Surrogate-model predictions

ML-DFT (r2SCAN) run on Hf₂YC₂N in P4/nmm, No. 129 finished: predicted band gap = 0.00 eV
ML-DFT (r2SCAN) run on Ca₆Bi₂Al₁₂O₂₇ in R3, No. 146 finished: hole mass = 8.4 m_e
ML-r2SCAN+rVV10 run on SiSeF₂ in Pnna, No. 52 finished: energy of formation = -2.32 eV/atom
ML-DFT (r2SCAN) run on Hf₂Sn₂Mg in P4/mbm, No. 127, Sn_Mg + Mg_Sn antisite pair, charge: 0 finished: energy to exchange two nearby atoms = 1.00 eV
ML-HSE06+SOC run on MgZnO (31.25% Mg)/CdZnO (12.5% Cd) heterojunction, (10−10) orientation, at the in-plane lattice constant of GaN (remark: this method failed a lab check) finished: electron barrier from the first layer into the second = -0.69 eV
ML-hybrid DFT (HSE06) run on Sr₃Mg₂Cu₂As₄ in P-3m1, No. 164 finished: electronic permittivity = 8.9
an ML model of a dielectric-dependent hybrid+SOC run on LaGaO3/Sr0.5Pb0.5TiO3 on Ba0.5Sr0.5HfO3(001) (remark: this method failed a lab check) finished: electron barrier from the first layer into the second = -1.71 eV
ML-DFT (r2SCAN) run on Cd47FeSn16O16 in Cm finished: energy of formation = -0.45 eV/atom
an ML model of a dielectric-dependent hybrid+SOC run on β-(In₀.₁₂₅Ga₀.₈₇₅)₂O₃/β-(Al₀.₃₇₅Ga₀.₆₂₅)₂O₃ heterojunction, (010) orientation, at the in-plane lattice constant of β-Al₀.₅Ga₁.₅O₃ (remark: this method failed a lab check) finished: hole barrier from the first layer into the second = -0.03 eV
ML-DFT (r2SCAN) run on amorphous Sb48Al41Ti11 oxide (remark: a learned potential made the glass) finished: formation energy = -2.43 eV/atom
ML-r2SCAN+rVV10 with HSE06 band edges run on K₂LiInSb₂ in Cmce, No. 64, Sn_{In} defect (remark: further charges may be stable) finished: transition level above valence band (+1/0) = 0.92 eV
ML-DFT (r2SCAN) run on SrAl₂Sb₂O₇ in R-3, No. 148, (10-14) slab finished: surface energy = 0.85 J/m2
ML-r2SCAN, from the Fermi surface run on Ca2Mg3In3GaIr in P4mm finished: mean plasma frequency = 5.09 eV
ML-DFT (r2SCAN) run on Y₈Hf₃Th₃O₂₄ in R-3, No. 148 finished: hole mass = 3.6 m_e
ML-DFT (r2SCAN) run on Ga in Fm-3m, dilute Mg solute finished: heat of solution from its element = -0.09 eV
ML-r2SCAN+D3 run on glassy Ge–Te–Se–S (48 at.% Ge, 24 at.% Te, 13 at.% Se and 15 at.% S) (remark: a learned potential made the glass) finished: formation energy = -0.05 eV/atom
ML-DFT (r2SCAN) run on K₂LiAlH₆ in R-3m, No. 166 finished: shear modulus = 22.9 GPa
ML-G0W0 with spin-orbit coupling run on Mg₃BeCd₃HgTe₈ in P4₂/m, No. 84 finished: predicted band gap = 2.35 eV
ML-DFT (r2SCAN) run on CaTi₁₂Ga₃Co₉Au in P-4m2, No. 115 finished: plasma frequency = 2.13 eV
ML-DFT (r2SCAN) run on Sc4PdZnRe2 in R-3m finished: predicted band gap = 0.00 eV
ML-DFT (r2SCAN) run on IrLa on amorphous ZrO2 with 2 O/nm² between them (remark: a learned potential made the glass; this method failed a lab check) finished: effective work function = 3.53 eV
ML-hybrid DFT (HSE06) run on SrMgSi in Pnma, No. 62, (001) slab, from the bulk band edges finished: ionization energy = 2.17 eV
ML-r2SCAN+rVV10 run on ZnO (10-10) (P6₃mc)/K₂ZnO₂ (001) (I4/mmm) junction, lattice match 4 (remark: this method failed a lab check) finished: work of separation = 1.00 J/m²
ML-DFT (r2SCAN) run on Li2TiF6 in P42/mnm finished: mean lattice thermal conductivity with one isotope of each element at 300 K by the Boltzmann equation in r2SCAN = 2.65 W/(m K)
ML-DFT (r2SCAN) run on CdZnSi₂As₄ in P-1, No. 2 finished: electronic permittivity = 11.4
ML-r2SCAN+rVV10 run on Ag (111) (Fm-3m)/InGaSb₂ (100) (P-4m2) [zincblende (110)] junction (remark: this method failed a lab check) finished: work of separation = 1.21 J/m²
ML-DFT (r2SCAN) run on TaHf₄P₅ in I4/m, No. 87, (100) slab finished: work function = 3.92 eV
ML-r2SCAN+rVV10 run on film of TiN (001) on C-ended tungsten carbide-type MoC (0001) (remark: this method failed a lab check) finished: work of separation = 4.31 J/m²
ML-DFT (r2SCAN) run on Ta₈FeCu₂SnS₉ in P3m1, No. 156 finished: predicted band gap = 0.00 eV
ML-r2SCAN+rVV10 with HSE06 band edges run on Mg₂HCl₃ in R-3m, No. 166, O_{H} defect (remark: further charges may be stable) finished: transition level above valence band (0/-1) = 3.23 eV
ML-DFT (r2SCAN) run on amorphous Ti68Ta32 oxide (remark: a learned potential made the glass) finished: predicted gap with tail states = 2.95 eV
ML-r2SCAN+U run on Zn₂MnGeO₄(OH)₂ in P2₁/c, No. 14 finished: hole mass = 10.0 m_e